# Values estimated by a neural network for possibly hypothetical materials (not simulated directly)

According to ML-r2SCAN, a dilute Se solute in Cr [Im-3m] has a heat of solution from its element of 1.6 eV. At the ML-LDA level, LaPd$_6$Si$_4$ [P$\bar{6}$m2, hexagonal] shows an energy of formation of -0.8 eV per atom. At the ML-r2SCAN level, a (201) slab of Gd$_2$Pd$_2$Mg [P4/mbm, tetragonal] shows an adsorption energy of O by r2SCAN of -2.8 eV. At the ML-r2SCAN level, LaCo [Cmcm, orthorhombic] shows a resistivity at 300 K of 65 μΩ cm. At the ML-r2SCAN level, ordered KRbCaMg$_{0.5}$Zn$_{0.5}$F$_6$ [P4/mbm, tetragonal] (remark: without LO-TO splitting) shows a top optical phonon of 526 cm⁻¹. At the ML-r2SCAN level, Cs$_2$GaF$_5$ [Pmn2$_1$, orthorhombic] shows a mean electron mass of 0.5 electron masses. At the ML-r2SCAN level, Na$_3$Sr$_2$B$_6$O$_{12}$F [P6$_3$/m, hexagonal] shows an energy of formation of -2.8 eV per atom. At the ML-r2SCAN with hybrid band edges level, amorphous La0.6Al0.4O0.91P0.39 on 4H-SiC (remark: a learned potential made the glass; this method failed a lab check) shows an electron barrier of 0.3 eV.